| compound | functional | remark | work of separation W_sep [J m⁻²] |
|---|---|---|---|
| cubic Sc₄C₃(100) on top of cubic GaAs(110) | ML-r2SCAN+rVV10 | this method failed a lab check | 1.75 |
| hexagonal La(0001) on top of cubic InAs(100) | ML-r2SCAN+rVV10 | this method failed a lab check | 2.55 |
| tetragonal TmOI(001) on top of rock-salt LiF(100) | ML-r2SCAN+rVV10 | this method failed a lab check | 0.20 |
| trigonal CuScS₂(112̄0) on top of tetragonal Cu₂ZnSiTe₄(001) | ML-r2SCAN+rVV10 | this method failed a lab check | 0.60 |
| cubic C(110) on top of wurtzite-derived Zn₂PN₃(100) | ML-r2SCAN+rVV10 | this method failed a lab check | 1.22 |
| bcc Li(100) on top of α-W(100), coincidence cell 4 | ML-r2SCAN+rVV10 | this method failed a lab check | 2.46 |
| bcc Nb(110) on top of hexagonal CuAlO₂(101̄0) | ML-r2SCAN+rVV10 | this method failed a lab check | 2.04 |
| cubic CaO(100) on top of tetragonal Nb₃B₂(100) | ML-r2SCAN+rVV10 | this method failed a lab check | 1.60 |